Formula & Symmetry & Functional & Bandwidth of hyperbolic dispersion [eV] \\
\hline
Y$_{12}$ZrGa$_{36}$Ir$_2$ & P6$_3$/mmc, #194 & ML-r²SCAN & 0.00 \\
Ni$_3$Sb$_4$Pd$_4$Au & Pmm2, #25 & ML-r²SCAN & 0.00 \\
Ba3GaNi9Ge3C2 & C2221 & ML-r²SCAN & 0.00 \\
CaZn$_{10}$Ga$_2$ & Fmmm, #69 & ML-r²SCAN & 0.00 \\
TiTa$_2$Nb$_3$ & C2/m, #12 & ML-r²SCAN & 0.00 \\
LaBa$_2$LiAu$_4$ & R$\bar{3}$m, #166 & ML-r²SCAN & 0.00 \\
Ca$_3$Au$_2$Sn$_2$N$_4$ & P$\bar{3}$m1, #164 & ML-r²SCAN+rVV10 & 0.22 \\
Sc$_2$MnAs$_2$ & P6$_3$/mmc, #194 & ML-r²SCAN & 0.00 \\
Tm$_3$Pd$_2$Ga$_3$ & P4/m, #83 & ML-r²SCAN & 0.00 \\
ScNi$_4$ZnSn$_2$ & P4/mmm, #123 & ML-r²SCAN & 0.00 \\
GdSi$_3$ & P6$_3$/mmc, #194 & ML-r²SCAN & 0.00 \\
Al$_4$Li$_2$GeC & P$\bar{4}$m2, #115 & ML-r²SCAN & 0.00 \\
BiTe & P$\bar{6}$m2, #187 & ML-r²SCAN+rVV10 & 0.00 \\
Sr$_3$Pd$_2$Ga$_4$ & C2/m, #12 & ML-r²SCAN & 0.00 \\
Ca$_6$La$_{36}$Al$_{25}$ZnNi & Cmmm, #65 & ML-r²SCAN & 0.00 \\
Y$_2$NiAgAl$_6$ & P4mm, #99 & ML-r²SCAN & 0.00 \\
Cu2Au2In & C2/m & ML-r²SCAN & 0.00 \\
ordered Sc$_2$Mg$_{0.5}$Zn$_{0.5}$ & C2/m, #12 & ML-r²SCAN & 0.00 \\
MgPd$_2$Zn$_2$ & P4/mbm, #127 & ML-r²SCAN & 0.00 \\
MnV2Pd & P42/mmc & ML-r²SCAN & 0.00 \\
VMnZn$_2$ & P4/mmm, #123 & ML-r²SCAN & 0.00 \\
Sc$_4$MnZn$_2$Ag & R$\bar{3}$m, #166 & ML-r²SCAN & 0.00 \\
Zr$_3$Co$_3$In & Cmcm, #63 & ML-r²SCAN & 0.00 \\
LaPd11Ga & C2/m & ML-r²SCAN & 0.00 \\